Predictions of a model fitted to DFT for known or invented materials (not simulated directly):

ML-r2SCAN with HSE06's shift run on amorphous 44.4SnO₂-38.6ZnO-17In₂O₃ (mol%) (remark: a learned potential made the glass; this method failed a lab check) finished: predicted Tauc gap = 2.09 eV
ML-r2SCAN with HSE06's shift run on amorphous Si₀.₇₇Zr₀.₂₃O₁.₁₇₂N₀.₅₅₂ (remark: a learned potential made the glass; this method failed a lab check) finished: predicted Tauc gap = 4.04 eV
ML-r2SCAN with HSE06's shift run on amorphous Al70Fe30 oxide (remark: a learned potential made the glass; this method failed a lab check) finished: predicted Tauc gap = 4.19 eV
ML-r2SCAN with HSE06's shift run on amorphous Hf₀.₇₂B₀.₂₃Al₀.₀₅O₀.₅₀₇N₀.₉₀₂ (remark: a learned potential made the glass; this method failed a lab check) finished: predicted Tauc gap = 3.22 eV
ML-r2SCAN with HSE06's shift run on amorphous 67.5HfO₂-32.5Y₂O₃ (mol%) (remark: a learned potential made the glass; this method failed a lab check) finished: predicted Tauc gap = 5.49 eV
ML-r2SCAN with HSE06's shift run on amorphous Ge79Zr21 oxide (remark: a learned potential made the glass; this method failed a lab check) finished: predicted Tauc gap = 5.03 eV
ML-r2SCAN with HSE06's shift run on amorphous Hf₀.₆₂Zr₀.₁₇Y₀.₁₂Sc₀.₀₉O₀.₅₃₃N₀.₉₀₈ (remark: a learned potential made the glass; this method failed a lab check) finished: predicted Tauc gap = 2.97 eV
ML-r2SCAN with HSE06's shift run on amorphous 26.8La₂O₃-37.4HfO₂-17.9Al₂O₃-17.9Y₂O₃ (mol%) (remark: a learned potential made the glass; this method failed a lab check) finished: predicted Tauc gap = 5.53 eV
ML-r2SCAN with HSE06's shift run on amorphous Si₀.₈₇Zr₀.₁₃O₀.₅₈N₀.₉₄₇ (remark: a learned potential made the glass; this method failed a lab check) finished: predicted Tauc gap = 3.69 eV
ML-r2SCAN with HSE06's shift run on amorphous B₀.₈₂Si₀.₁₈O₁.₁₅₆N₀.₂₈₉ (remark: a learned potential made the glass; this method failed a lab check) finished: predicted Tauc gap = 5.68 eV
ML-r2SCAN with HSE06's shift run on amorphous 66.7SiO₂-25.8CaO-7.5K₂O (mol%) (remark: a learned potential made the glass; this method failed a lab check) finished: predicted Tauc gap = 6.33 eV
ML-r2SCAN with HSE06's shift run on amorphous 87Y₂O₃-13La₂O₃ (mol%) (remark: a learned potential made the glass; this method failed a lab check) finished: predicted Tauc gap = 5.17 eV
ML-r2SCAN with HSE06's shift run on amorphous Zr85Fe10Ti5 oxide (remark: a learned potential made the glass; this method failed a lab check) finished: predicted Tauc gap = 4.47 eV
ML-r2SCAN with HSE06's shift run on amorphous In₁₉Hf₂₈Ti₃₈S₁₅ (remark: a learned potential made the glass; this method failed a lab check) finished: predicted Tauc gap = 2.63 eV
ML-r2SCAN with HSE06's shift run on amorphous 45.3Y₂O₃-43.8ZrO₂-10.9Ta₂O₅ (mol%) (remark: a learned potential made the glass; this method failed a lab check) finished: predicted Tauc gap = 5.10 eV
ML-r2SCAN with HSE06's shift run on amorphous 81ZrO₂-19Y₂O₃ (mol%) (remark: a learned potential made the glass; this method failed a lab check) finished: predicted Tauc gap = 5.18 eV
ML-r2SCAN with HSE06's shift run on amorphous 62.1TiO₂-28.3Ta₂O₅-9.7In₂O₃ (mol%) (remark: a learned potential made the glass; this method failed a lab check) finished: predicted Tauc gap = 4.20 eV
ML-r2SCAN with HSE06's shift run on amorphous Ti₁₀Te₆₇Se₂₃ (remark: a learned potential made the glass; this method failed a lab check) finished: predicted Tauc gap = 0.67 eV
ML-r2SCAN with HSE06's shift run on amorphous 20.7Al₂O₃-34.7SiO₂-32MgO-12.7K₂O (mol%) (remark: a learned potential made the glass; this method failed a lab check) finished: predicted Tauc gap = 5.43 eV
ML-r2SCAN with HSE06's shift run on amorphous 55.2HfO₂-21SrO-10.5La₂O₃-13.3BaO (mol%) (remark: a learned potential made the glass; this method failed a lab check) finished: predicted Tauc gap = 5.34 eV
ML-r2SCAN with HSE06's shift run on amorphous 79ZrO₂-21ZnO (mol%) (remark: a learned potential made the glass; this method failed a lab check) finished: predicted Tauc gap = 5.05 eV
ML-r2SCAN with HSE06's shift run on amorphous 77.3TiO₂-22.7Bi₂O₃ (mol%) (remark: a learned potential made the glass; this method failed a lab check) finished: predicted Tauc gap = 3.66 eV
ML-r2SCAN with HSE06's shift run on amorphous 69.4Al₂O₃-15.7B₂O₃-14.8SiO₂ (mol%) (remark: a learned potential made the glass; this method failed a lab check) finished: predicted Tauc gap = 6.00 eV
ML-r2SCAN with HSE06's shift run on amorphous 51.5Al₂O₃-24.2SrO-16.7SiO₂-7.6ZrO₂ (mol%) (remark: a learned potential made the glass; this method failed a lab check) finished: predicted Tauc gap = 5.79 eV